Surrogate-model predictions for materials that may not exist (not first-principles results)

[ML-DFT-r2SCAN] MoRh6Cd (P4/mmm): formation energy = -0.2 eV per atom
[ML-r2SCAN+D3] amorphous Sb0.38S0.3Se0.23Ga0.09 (remark: a learned potential made the glass): formation energy = -0.3 eV/atom
[ML-DFT-r2SCAN] Cu1 Ge1 Nd4 O11 Sb1 (Cm, #8): mean linear thermal expansion at 300 K = 8 ppm/K
[ML-r2SCAN+rVV10 with HSE06 band edges] yttrium indium sulfide (YInS3) (Cmc2_1, #36), In self-interstitial, at the chemical potential limit most favorable to the defect (remark: further charges may be stable): formation energy with Fermi level in mid gap = 0.8 eV
[ML-DFT-r2SCAN] intermetallic LaZn(210) surface (Pm-3m, #221): work function = 3.0 eV
[ML-DFT-r2SCAN] yttrium nickel scandium silicide (Y2Ni4ScSi3) (P-4m2, #115): bulk modulus = 132 GPa
[ML-r2SCAN+U] Ge1 K1 O5 U1 (C2/c, #15): electron effective mass = 3 electron masses
[ML-DFT-r2SCAN] BP(110) with a Rh2Si overlayer: interface energy = 1.5 J/m²
[ML-DFT-HSE06] AgNpO2Pd (C2/m): estimated band gap = 0.0 eV
[ML-DFT-r2SCAN] intermetallic MgPdZn11(001) surface (C2/m, #12): work function = 4.2 eV
[ML-DFT-HSE06] H1 O8 Te2 Tm3 (C2/m, #12) (remark: 4f levels left out): estimated band gap = 3.9 eV
[ML-DFT-r2SCAN] LiLa(CO3)2 (C2/c), at 300 K: isotopically pure lattice thermal conductivity = 2.4 W/(m K)
[ML-RPBE] Ge1 S1(0001) surface (P-3m1, #164): adsorption energy of O by RPBE = 1.6 eV
[ML-r2SCAN and r2SCAN+rVV10] Ba5 O1 S4 (I4, #79): electronic permittivity = 4.4
[ML-r2SCAN+rVV10 with HSE06 band edges] F-43m ZnSe(110) on Fm-3m Li3Sb(110): valence offset (film less substrate) = -1.6 eV
[ML-DFT-r2SCAN] amorphous SiNH (atomic ratio Si:N:H = 31:40:29, density 2.274 g/cm³) (remark: a learned potential made the glass): static dielectric constant = 6.0
[ML-r2SCAN with HSE06's shift] amorphous Hf91Sr9 oxide (remark: a learned potential made the glass; this method failed a lab check): estimated Tauc gap = 5.5 eV
[ML-DFT-r2SCAN] Mg3(PO4)2·2H2O (C2/c, #15): formation energy = -2.3 eV per atom
[ML-r2SCAN+rVV10] As4 Cd1 In4 Se4 Y2(001) surface (I-4m2, #119): ionization energy = 5.3 eV
[ML-DFT-r2SCAN] radium indium nitride (Ra3InN3) (P-31m, #162): estimated band gap = 0.1 eV
[ML-DFT-r2SCAN] amorphous Mg0.6Si0.24Sr0.16Ox (remark: a learned potential made the glass): formation energy = -3.0 eV/atom
[ML-r2SCAN+rVV10 with HSE06 band edges] Rb2O(111) [Fm-3m]/NaErS2(0001) [R-3m] junction (remark: 4f levels left out): valence offset (film less substrate) = 1.0 eV
[ML-r2SCAN+D3] amorphous Se0.54Sb0.22Ga0.17Te0.07 (remark: a learned potential made the glass): formation energy = -0.3 eV/atom
[ML-DFT-r2SCAN] Au6 Ca1 Ni18 Si3 (Fmmm, #69): plasma frequency = 3.2 eV